Estimated by a model fitted to DFT

{"compound": "Ce (001)/LaAlO3 (11−20)", "method": "ML-r2SCAN+rVV10", "remark": "this method failed a lab check: a work of adhesion's change between two substrates", "W_sep [J m⁻²]": 2.06}
{"compound": "hexagonal Tc (10-10)/monoclinic Bi2O3 (010)", "method": "ML-r2SCAN+rVV10", "remark": "this method failed a lab check: work of separation", "W_sep [J m⁻²]": 1.38}
{"compound": "I4/mmm ZrAl3(101) on R-3m CuAlO2(01-12)", "method": "ML-r2SCAN+rVV10", "remark": "this method failed a lab check: work of separation", "W_sep [J m⁻²]": 1.3}
{"compound": "orthorhombic Ta5B6 (111)/orthorhombic Nb2B3 (010)", "method": "ML-r2SCAN+rVV10", "W_sep [J m⁻²]": 5.13}